# Approximate values from a learned model for possibly hypothetical materials

| Compound | Space group | Functional | E(VB) − E(VB−1) [eV] |
|---|---|---|---|
| Cl8Ga2RbTl | R-3, #148 | ML-r²SCAN+rVV10 | 0.087 |
| Au3Se4Ta | P-43m, #215 | ML-r²SCAN+rVV10 | 0.000 |
| AlINa2O6 | R3, #146 | ML-r²SCAN+rVV10 | 0.008 |
| N3Na4P9Th8 | P2/c, #13 | ML-r²SCAN | 0.011 |
| CaCsH6N3 | C2/c, #15 | ML-r²SCAN | 0.013 |
| Rb3Lu2GeP5O14 | P31m | ML-r²SCAN | 0.483 |
| AlCuF8Sc | P-1, #2 | ML-r²SCAN | 0.648 |
| AtCd2Cl3 | R-3m, #166 | ML-r²SCAN+rVV10 | 0.006 |
| H7Rb2Ta | C2/c, #15 | ML-r²SCAN | 0.007 |
| Sr5(TaO4)3F | P63/m | ML-r²SCAN | 0.000 |
| Ca7GeO19SnZr4 | P-1, #2 | ML-r²SCAN | 0.005 |
| AuBr4O12Tl | C2, #5 | ML-r²SCAN | 0.048 |
| RhS2F | R3m | ML-r²SCAN+rVV10 | 0.298 |
| CdCl2H17N3Zn11 | P-1, #2 | ML-r²SCAN+rVV10 | 0.142 |
| BFrH4 | P4_2/nmc, #137 | ML-r²SCAN | 0.003 |
| RbSn | I41/acd | ML-r²SCAN | 0.050 |
| Be3GeCl8 | R-3m | ML-r²SCAN+rVV10 | 0.949 |
| BiCa2O6Tl3 | C2/m, #12 | ML-r²SCAN | 0.814 |
| Al2ZrS5 | Pnma | ML-r²SCAN | 0.004 |
| C12H10ScO6 | P2_1, #4 | ML-r²SCAN+rVV10 | 0.001 |
| AlO6TaTi | Pnc2, #30 | ML-r²SCAN | 0.042 |
| AsIrS3Si | Pca2_1, #29 | ML-r²SCAN | 0.005 |
| C8H11N5O3 | P-1, #2 | ML-r²SCAN+rVV10 | 0.034 |
| ClHMgS | P-1, #2 | ML-r²SCAN+rVV10 | 0.083 |
| C15H11ClLiP3O4 | P-1, #2 | ML-r²SCAN+rVV10 | 0.017 |
| GaILi2O6 | P-1, #2 | ML-r²SCAN | 0.046 |
| Ca15Ge3S22Se11Si6 | C2, #5 | ML-r²SCAN+rVV10 | 0.007 |
| InO9SbTa2 | P-1, #2 | ML-r²SCAN | 0.076 |
| Li4Se4Si | Pa-3, #205 | ML-r²SCAN+rVV10 | 0.002 |
| aluminium vanadate (AlVO4) | I4_1md, #109 | ML-r²SCAN | 0.517 |
| AsO6ScZn2 | I4_1/a, #88 | ML-r²SCAN | 0.002 |
| Ni(IO3)2·4H2O | P2_1/c, #14 | ML-r²SCAN+rVV10 | 0.006 |